Machine-learning estimates, not calculations

[estimated HSE06] monoclinic HfO2, interstitial Ni atom next to the P-on-Hf substitution: binding energy (positive if they attract) (P_Hf(-3) + Ni_i(0) → P_Hf–Ni_i(-3)) = 1.98 eV
[surrogate HSE06] diamond cubic Si in Fd-3m, nearest-neighbour pair of Pd occupying one Si site and P at a site normally held by Si: pair binding energy (P_Si(+1) + Pd_Si(0) → P_Si–Pd_Si(+1)) = 0.54 eV
[ML-estimated HSE06] 4H-SiC, nearest-neighbor pair of a H interstitial and Sc substituting for Si: binding energy when E_F lies at the valence band's top = 1.22 eV
[ML-predicted r2SCAN] CaF2 in Fm-3m, migration of interstitial N, fluorite-type, charge -3: migration barrier = 1.62 eV
[estimated HSE06] monoclinic ZrO2, substitutional Zn on the Zr sublattice beside a Te_O substitution: binding energy (positive if they attract) (between neutral defects) = 3.97 eV
[ML-HSE06] wurtzite AlN, gallium atom occupying an aluminum site next to phosphorus in place of one nitrogen atom (remark: shallow levels aren't counted): +2/+1 thermodynamic level (from VBM) = 0.59 eV
[surrogate HSE06] zircon, ZrSiO4, 1NN complex of N on the O sublattice with the As-on-Si substitution (remark: shallow levels aren't counted): transition level above valence band (+1/0) = 1.58 eV
[ML-predicted HSE06] diamond, Co_i(+2): migration enthalpy = 2.17 eV